Estimated by a model fitted to DFT

F-43m AlSb(110) with a P6_3/mmc C(0001) overlayer was studied in ML-estimated r²SCAN+rVV10 (remark: this method failed a lab check: work of separation), where its ideal work of separation (W_sep) equals 0.22 J/m².
Within ML-estimated r²SCAN+rVV10, P-3m1 Ag2F(01-11) with a P-62m Pd2Ge(11-21) overlayer is found to have an ideal work of separation (W_sep) of 1.66 J/m².
C2/m As2Te3(001) with a Pnma PtGe(001) overlayer was studied in ML-estimated r²SCAN+rVV10 (remark: this method failed a lab check: work of separation), where its ideal work of separation (W_sep) equals 0.79 J/m².
Within ML-estimated r²SCAN+rVV10, P-3m1 La2O3(01-11) with a Pm-3m CoGa(111) overlayer (remark: this method failed a lab check: work of separation) is found to have an ideal work of separation (W_sep) of 1.78 J/m².
Within ML-estimated r²SCAN+rVV10, R-3m NiCl2(0001) with a P4_2/mnm IrO2(110) overlayer (remark: this method failed a lab check: work of separation) is found to have an ideal work of separation (W_sep) of 0.37 J/m².
Within ML-estimated r²SCAN+rVV10, R-3m RbSmSe2(10-14) on Fm-3m SnTe(100) is found to have an ideal work of separation (W_sep) of 0.59 J/m².
I4/mmm Sr4P2O(001) with a P6_3/mmc Ho(10-11) overlayer was studied in ML-estimated r²SCAN+rVV10 (remark: this method failed a lab check: work of separation), where its ideal work of separation (W_sep) equals 1.16 J/m².
Within ML-estimated r²SCAN+rVV10, P-6m2 NbN(10-10) with a Fd-3m HfW2(111) overlayer is found to have an ideal work of separation (W_sep) of 4.05 J/m².